Approximate values from a learned model for known or invented materials (not first-principles results)

With ML-HSE06+SOC, we obtain for a Zn0.9375Cd0.0625O/Mg0.125Cd0.125Zn0.75O heterostructure, coherently strained to (0001)-oriented AlN (remark: this method failed a lab check) a valence band offset of Cd0.0625Zn0.9375O with respect to Mg0.125Cd0.125Zn0.75O of 0.09 eV.
With ML-HSE06+SOC, we obtain for an InP0.75As0.25/Sn0.03125Ge0.96875 heterostructure, coherently strained to (001)-oriented InP (remark: this method failed a lab check) a valence band offset of InAs0.25P0.75 with respect to Ge0.96875Sn0.03125 of -0.88 eV.
Calculations on a Ge0.40625Si0.59375/Ge0.125Si0.875 heterostructure, coherently strained to (001)-oriented Si0.6875Ge0.3125 with ML-HSE06+SOC (remark: this method failed a lab check) yield a valence band offset of Si0.59375Ge0.40625 with respect to Si0.875Ge0.125 of 0.20 eV.
With ML-HSE06+SOC, we obtain for a GaAs/Al0.5Ga0.5As0.375Sb0.625 heterostructure, coherently strained to (001)-oriented GaAs (remark: this method failed a lab check) a valence band offset of GaAs with respect to Al0.5Ga0.5As0.375Sb0.625 of -0.59 eV.
With ML-HSE06+SOC, we obtain for In0.25Ga0.75N/In0.0625Al0.9375N on Al0.5Ga0.5N(10−10) (remark: this method failed a lab check) a valence band offset of In0.25Ga0.75N with respect to In0.0625Al0.9375N of 0.99 eV.
With ML-HSE06+SOC, we obtain for In0.0625Al0.25Ga0.6875As/GaAs0.625Sb0.375 on GaAs(001) (remark: this method failed a lab check) a valence band offset of In0.0625Al0.25Ga0.6875As with respect to GaAs0.625Sb0.375 of -0.67 eV.
With ML-HSE06+SOC, we obtain for a GaP/AlP0.4375As0.5625 heterostructure, coherently strained to (110)-oriented GaAs (remark: this method failed a lab check) a valence band offset of GaP with respect to AlAs0.5625P0.4375 of 0.39 eV.
With ML-HSE06+SOC, we obtain for a Ga0.4375In0.5625P/Cd0.375Zn0.625Se heterostructure, coherently strained to (001)-oriented GaAs (remark: this method failed a lab check) a valence band offset of In0.5625Ga0.4375P with respect to Zn0.625Cd0.375Se of 0.28 eV.
With ML-HSE06+SOC, we obtain for an In0.5Al0.5As0.5Sb0.5/In0.25Al0.6875Ga0.0625P0.3125Sb0.6875 heterostructure, coherently strained to (001)-oriented AlAs0.0625Sb0.9375 (remark: this method failed a lab check) a valence band offset of In0.5Al0.5As0.5Sb0.5 with respect to In0.25Al0.6875Ga0.0625P0.3125Sb0.6875 of -0.06 eV.
With ML-HSE06+SOC, we obtain for a CdS/Al0.25In0.75As heterostructure, coherently strained to (110)-oriented InP (remark: this method failed a lab check) a valence band offset of CdS with respect to In0.75Al0.25As of -1.40 eV.
Calculations on an InP/Hg0.1875Zn0.8125Se0.8125Te0.1875 heterostructure, coherently strained to (001)-oriented GaAs with ML-HSE06+SOC (remark: this method failed a lab check) yield a valence band offset of InP with respect to Hg0.1875Zn0.8125Se0.8125Te0.1875 of 0.02 eV.
With ML-HSE06+SOC, we obtain for In0.5625Al0.4375Sb/Al0.625Ga0.375Sb on In0.75Al0.25As(001) (remark: this method failed a lab check) a valence band offset of In0.5625Al0.4375Sb with respect to Al0.625Ga0.375Sb of 0.25 eV.